Surrogate-model predictions for materials that may not exist (not first-principles results):

Compound & Space group & Case & Method & Remark & Transition level ε(0/1-) measured from the VBM [eV] \\
\hline
NaTbZnSe3 & Cmcm & Zn on Tb's site & ML-r2SCAN+rVV10 with HSE06 band edges & further charges may be stable; 4f levels left out & 0.62 \\
P & Cmce & Se on P's site & ML-HSE & further charges may be stable & 0.29 \\
CrO3 & Ama2 & P on Cr's site & ML-HSE & further charges may be stable & 2.31 \\
SrSiN₂ & Cmce, #64 & V_N & ML-r2SCAN with HSE06 band edges & further charges may be stable & 3.35 \\
Ti2RhIrAs2 & Pm & Si on As's site & ML-r2SCAN with HSE06 band edges & further charges may be stable & 0.00 \\
Mg₂Sn₂AsP₃ & C2, #5 & V_As & ML-DD-RSH-CAM & further charges may be stable & 1.18 \\
BaGeO₃ (barium germanate) & C2/c, #15 & Sb_Ge & ML-HSE & further charges may be stable & 3.49 \\
YZnPO & R3̄m, #166 & Li_Zn & ML-HSE & further charges may be stable & 0.01 \\
BaSrV4S7 & P-3 & S on Ba's site & ML-r2SCAN+rVV10 with HSE06 band edges & further charges may be stable & 0.77 \\
Sr₄SbAsO & I4mm, #107 & Dy_Sr & ML-HSE & further charges may be stable; 4f levels left out & 2.01 \\
Au₂O₃ (digold trioxide) & Fdd2, #43 & F_O & ML-r2SCAN with HSE06 band edges & further charges may be stable & 2.00 \\
Ca₂Si₂As₃P & C2, #5 & V_P & ML-HSE & further charges may be stable & 1.01 \\
YNbO₄ (yttrium niobate) & Pnc2, #30 & Ti_Nb & ML-r2SCAN with HSE06 band edges & further charges may be stable & 1.12 \\
AlVO₄ (aluminum orthovanadate) & I4̄, #82 & Si_V & ML-HSE & further charges may be stable & 1.47 \\
Li4CaMgCuP3 & P4/nmm & C on P's site & ML-r2SCAN with HSE06 band edges & further charges may be stable & 0.16 \\
In4SnTe7 & Pmn21 & N on Te's site & ML-HSE & further charges may be stable & 0.22 \\
Al₂GaFeCu₄S₈ & R3̄m, #166 & N_S & ML-HSE & further charges may be stable & 0.11 \\
Al₅BiTe₉ & P4mm, #99 & N_Te & ML-r2SCAN+rVV10 with HSE06 band edges & further charges may be stable & 0.19 \\
NiAlSe2 & I-42d & Al on Se's site & ML-HSE & further charges may be stable & 1.35 \\
CaC₂O₄ (calcium oxalate) & Pmna, #53 & N_O & ML-r2SCAN with HSE06 band edges & further charges may be stable & 3.16 \\
Sr₃PF₃ & P2₁/m, #11 & Fᵢ & ML-HSE & further charges may be stable & 0.52 \\
Sr2MgBi2 & Cmc21 & interstitial Bi & ML-r2SCAN+rVV10 with HSE06 band edges & further charges may be stable & 0.57 \\
ZnMg₃(CO₃)₄ & P2₁, #4 & V_O & ML-HSE & further charges may be stable & 5.73 \\
SrGa₂As₂ & P2/m, #10 & C_As & ML-HSE & further charges may be stable & 0.01 \\
SrBi6O4(PO4)4 & P-1 & Li on Sr's site & ML-DD-RSH-CAM & further charges may be stable & 1.30 \\
LaScO3 & Pnma & Ca on Sc's site & ML-r2SCAN with HSE06 band edges & further charges may be stable & 0.68 \\
BaB₂Se₄ & Cccm, #66 & N_Se & ML-r2SCAN+rVV10 with HSE06 band edges & further charges may be stable & 0.91 \\
GeS₂ (germanium(IV) sulfide) & P2₁/c, #14 & Al_Ge & ML-DD-RSH-CAM & further charges may be stable & 1.19 \\
Sr₂Pt₃O₈ & R3̄m, #166 & V_O & ML-r2SCAN with HSE06 band edges & further charges may be stable & 1.41 \\
SrSO₄ (strontium sulfate) & Pnma, #62 & N_O & ML-HSE & further charges may be stable & 2.70 \\
CaTe2O5 & P21/c & Mg on O's site & ML-HSE & further charges may be stable & 3.48 \\
Cd2Si2AsP3 & C2 & In on Cd's site & ML-HSE & further charges may be stable & 1.97 \\